Surrogate-model predictions

Calculations on orthorhombic HfSi(001) on top of cubic ScPt3(110) with ML-estimated r2SCAN+rVV10 yield a separation work of 4.16 J m⁻².

With ML-estimated r2SCAN+rVV10, we obtain for P63mc GaN(10-10) on R-3m MgCN2(01-12) a separation work of 1.58 J m⁻².

Calculations on cubic PbS(110) on top of cubic BaSnO3(100) with ML-estimated r2SCAN+rVV10 yield a separation work of 1.11 J m⁻².

Calculations on cubic Cu3Au(100) on top of hexagonal Mo2GaC(0001) with ML-estimated r2SCAN+rVV10 yield a separation work of 4.59 J m⁻².